According to ML-r2SCAN + SOC, ordered Cs2In0.75Ga0.25F5 [Cmcm] has a conduction spin splitting of 0 meV.
According to ML-r2SCAN + SOC, SrMgB2S5 [P21/c] has a conduction spin splitting of 0 meV.
At the ML-r2SCAN + SOC level, Sr3TeO4I2 [Amm2] shows a conduction spin splitting of 12 meV.
At the ML-r2SCAN + SOC level, La8Ag3B6As3O28 [C2/c] shows a conduction spin splitting of 0 meV.